These calculated values have been blurred a little, so none is exact.

We consider vacancy-mediated W diffusion on the Ti sublattice in Ti (P6_3/mmc, hcp), for which the approximate r2SCAN meta-GGA highest saddle-point energy for solute jumps is about 0.08 eV.
According to approximate r2SCAN with hybrid band edges, the hole injection barrier for an amorphous La0.9Si0.1O1.55 gate dielectric on 4H-SiC (remark: a learned potential made the glass) equals 1.98 eV.
The approximate HSE06 hybrid DFT functional places the metastable charge-state transition level (0/1-) referenced to the VBM for the La_Zr-La_Zr associate in baddeleyite (ZrO2) (remark: the host may rearrange around La_Zr–La_Zr(0)) at 1.5 eV.
Entry for B-doped a-Hf0.50Si0.50/Si contact sample 4 (dopant on Si site 2, layer 1, coordination: 1 Hf + 3 Si): approximate r2SCAN (Ansatz, unrelaxed, spin orbit: False) energy of segregation from the bulk = -0.4 eV.
The approximate r2SCAN meta-GGA number for the ΔE_seg (Al0.5Ga0.5As bulk → interface) of Se in place of As at the interface of Al0.5Ga0.5As on GaAs(001) (0.78×10¹⁴ per cm²) is about -0.03 eV.
For the conduction band offset of Si3Ge with respect to Sr2NBr for P-4m2 Si3Ge(112) [diamond structure (110)]/R-3m Sr2NBr(10-14), the approximate r2SCAN+rVV10 with HSE06 band edges value is about -1.30 eV.
Turning to vacancy-mediated F diffusion on the O sublattice in LiTaO3 (lithium tantalum oxide) (R3c, rhombohedral, singly positive), the approximate HSE06 hybrid DFT migration energy barrier E_mig (for transport at least along [1 2 -1]) amounts to about 1.96 eV.
Within approximate HSE06 hybrid DFT, the E(impurity in Ge) − E(impurity in Si) for O_i at the Ge/Si(110) heterointerface (1.59×10¹⁴ per cm²) comes to 1.61 eV.
Approximate HSE06 hybrid DFT | the V_O-V_Zr associate in ordered Hf0.5Zr0.5O2 (Pc, an ordered alloy) (remark: v_Zr can rearrange into a lower defect) | Eb (positive means attraction) for V_O^•• + V_Zr′′′′ → (V_O–V_Zr)′′ | about 2.8 eV
